Learned estimates of DFT results for real and hypothetical materials.

Y2Rh5InSi2 (P4/mbm, no. 127) was studied in ML-r²SCAN, where its sunlight absorbed by an opaque piece equals 44.7 %. PrCu4Al8 (I4/mmm) was studied in ML-r²SCAN, where its sunlight absorbed by an opaque piece equals 33.2 %. Ni2Rh (Fmmm, no. 69) was studied in ML-r²SCAN, where its sunlight absorbed by an opaque piece equals 27.3 %. PrPd2Si2 (I4/mmm, no. 139) was studied in ML-r²SCAN, where its sunlight absorbed by an opaque piece equals 40.3 %. Hf6NbAu (I4/mmm) was studied in ML-r²SCAN, where its sunlight absorbed by an opaque piece equals 38.6 %. Y3CoCuB4Ir2 (R-3m) was studied in ML-r²SCAN, where its sunlight absorbed by an opaque piece equals 47.8 %. SnHf2C (P63/mmc) was studied in ML-r²SCAN, where its sunlight absorbed by an opaque piece equals 45.2 %. Within ML-r²SCAN, Sc6Zn2In (Immm, no. 71) is found to have a sunlight absorbed by an opaque piece of 42.4 %. Within ML-r²SCAN, LaTiAsO2 (Cmcm) is found to have a sunlight absorbed by an opaque piece of 65.6 %. Y2MgRh2 (Immm, no. 71) was studied in ML-r²SCAN, where its sunlight absorbed by an opaque piece equals 44.6 %. Within ML-r²SCAN, InGa4 (I4/mmm, no. 139) is found to have a sunlight absorbed by an opaque piece of 21.0 %. Zr8NiBi8Pd3 (Pmmm, no. 47) was studied in ML-r²SCAN, where its sunlight absorbed by an opaque piece equals 44.6 %. Ca4C3 (P6/mmm, no. 191) was studied in ML-r²SCAN, where its sunlight absorbed by an opaque piece equals 58.2 %. Sr5Ga4Al (P4/mmm) was studied in ML-r²SCAN, where its sunlight absorbed by an opaque piece equals 33.1 %. Within ML-r²SCAN, Pt4InZn5 (P4/mmm, no. 123) is found to have a sunlight absorbed by an opaque piece of 29.4 %. Hf5Rh4Ir (P4/mmm, no. 123) was studied in ML-r²SCAN, where its sunlight absorbed by an opaque piece equals 37.7 %. Within ML-r²SCAN, Mg4GeNi5 (P4/mmm, no. 123) is found to have a sunlight absorbed by an opaque piece of 37.3 %. Within ML-r²SCAN, Sc2Pt2Ga3Si (Cm, no. 8) is found to have a sunlight absorbed by an opaque piece of 46.0 %. Sc2Pt2Al3Si (Cm, no. 8) was studied in ML-r²SCAN, where its sunlight absorbed by an opaque piece equals 45.7 %. Within ML-r²SCAN, Se4PtCo3 (Immm, no. 71) is found to have a sunlight absorbed by an opaque piece of 46.6 %. Within ML-r²SCAN, YZn2Al3 (P6/mmm, no. 191) is found to have a sunlight absorbed by an opaque piece of 32.9 %. Within ML-r²SCAN, Ti6MoCo5 (P4/mmm, no. 123) is found to have a sunlight absorbed by an opaque piece of 44.6 %. Sr3Au4Sb2 (C2/m, no. 12) was studied in ML-r²SCAN+rVV10, where its sunlight absorbed by an opaque piece equals 52.7 %. Ca6NiRhIr2 (R3, no. 146) was studied in ML-r²SCAN, where its sunlight absorbed by an opaque piece equals 47.3 %.